A fitted model's guesses for possibly hypothetical materials (not calculations).

[ML-DD-RSH-CAM] orthorhombic copper zinc silicon sulfide, nitrogen replacing sulfur (remark: further charges may be stable): (0/1−) acceptor level above the valence band = 1.43 eV
[ML-r2SCAN] amorphous SiO2/HfO2 gate stack with 50% Cs–50% Te oxide dipole layer (remark: a learned potential made the glass; this method failed a lab check; the HfO2 is largely crystalline): V_t shift = -1.497 V
[ML-r2SCAN] Cs2AuICl6 (I4/mmm): high-frequency dielectric constant ε_∞ (r2SCAN) = 6.55
[ML-r2SCAN with HSE06's shift] Al2O3–K2O–Ta2O5–HfO2 glass (36.8 mol% Al2O3, 17.9 mol% K2O, 16.2 mol% Ta2O5, 29.1 mol% HfO2) (remark: a learned potential made the glass; this method failed a lab check): estimated Tauc band gap = 5.25 eV